A fitted model's guesses for known or invented materials.

Cl18 Cs2 Nb6 Sr1 in P21/c, monoclinic was studied in ML-r²SCAN, where its F_vib including zero-point energy at 1000 K equals -386 meV atom⁻¹.
Within ML-HSE06, In14 O33 Sr12 in I-4, tetragonal is found to have a volume per atom of 16.0 Å3/atom.
Within ML-r²SCAN+rVV10, amorphous Hf37Ti36Al27 oxide (remark: a learned potential made the glass) is found to have a cation coordination number (mean) of 5.69.
Ca2 O6 Rh1 Zr1 in P-1, triclinic was studied in ML-r²SCAN, where its T_Debye equals 560 K.
KNa2AgBr6 in P1 was studied in ML-HSE06, where its estimated minimum direct band gap equals 1.29 eV.
Au9 Rh2 Sc6 Zn12 in P-4m2, tetragonal was studied in ML-r²SCAN, where its interband contribution to ε_2 at 0.75 eV equals 62.
F6 Hf1 K1 Na1 in P312, trigonal was studied in ML-r²SCAN shifted to the HSE06 gap, where its refractive index for 589 nm light polarised normal to the c axis equals 1.39.
CaSr4Zn2 in Cmmm was studied in ML-r²SCAN, where its opaque-surface solar absorptance α_sol equals 33.6 %.
Sc10RuMg3 in P63/mmc was studied in ML-r²SCAN, where its spin polarization ratio at the Fermi level equals 3 %.
Br6 La1 Pu1 in P-6, hexagonal was studied in ML-r²SCAN+rVV10, where its separation between the lowest conduction band and the next one of the same spin equals 0.02 eV.
P63/mmc MoSe2(0001) on R-3m YOF(0001) was studied in ML-r²SCAN+rVV10, where its interface dipole (ID) equals 0.01 eV.
Fe3 Li1 O24 Se6 Sr6 in R-3c, rhombohedral was studied in ML-r²SCAN+U+rVV10, where its modulus of elasticity equals 87 GPa.